Estimated by a model fitted to DFT

V (110) in contact with B-terminated aluminium diboride-type TiB$_2$ (0001) was studied in ML-predicted r2SCAN+rVV10 (remark: this method has passed no lab check, and failed one on pairs that react), where its ideal work of separation equals 7.15 J m⁻².
Within ML-predicted r2SCAN+rVV10, HfMo$_2$ (111) (Fd$\bar{3}$m) on top of BaI$_2$ (001) (Pnma) (remark: this method failed a lab check: work of separation) is found to have an ideal work of separation of 1.19 J m⁻².
Fm-3m Ir2P(110) on Pnma Sb2S3(101) was studied in ML-predicted r2SCAN+rVV10 (remark: this method failed a lab check: work of separation), where its ideal work of separation equals 1.41 J m⁻².
Within ML-predicted r2SCAN+rVV10, TaP (001) (I4$_1$md) on top of Mo$_5$Ge$_3$ (100) (I4/mcm) is found to have an ideal work of separation of 3.56 J m⁻².
Zr$_5$Al$_3$C (0001) (P6$_3$/mcm) on top of Ni$_2$B (110) (I4/mcm) was studied in ML-predicted r2SCAN+rVV10, where its ideal work of separation equals 4.14 J m⁻².
Be (0001) (P6$_3$/mmc) on top of CoSn (0001) (P6/mmm) was studied in ML-predicted r2SCAN+rVV10, where its ideal work of separation equals 3.86 J m⁻².
Sn (100) (I4$_1$/amd) on top of HfGe$_2$ (010) (Cmcm) was studied in ML-predicted r2SCAN+rVV10, where its ideal work of separation equals 1.67 J m⁻².
YSi$_2$ (001) (I4$_1$/amd) on top of ZnSb (010) (Pbca) was studied in ML-predicted r2SCAN+rVV10 (remark: this method failed a lab check: work of separation), where its ideal work of separation equals 1.18 J m⁻².
Within ML-predicted r2SCAN+rVV10, Pm-3m RbAu(110) on I4/m Ba2CaWO6(101) is found to have an ideal work of separation of 1 J m⁻².
Within ML-predicted r2SCAN+rVV10, Cmcm V2B3(010) on Pnnm FeSe2(101) (remark: this method failed a lab check: work of separation) is found to have an ideal work of separation of 2.75 J m⁻².
Within ML-predicted r2SCAN+rVV10, Re (0001) in contact with FeB-type HfSi (111) (remark: this method has passed no lab check, and failed one on pairs that react) is found to have an ideal work of separation of 3.88 J m⁻².
Pt$_2$Si (100) (I4/mmm) on top of BaNbO$_3$ (110) (Pm$\bar{3}$m) was studied in ML-predicted r2SCAN+rVV10, where its ideal work of separation equals 1.65 J m⁻².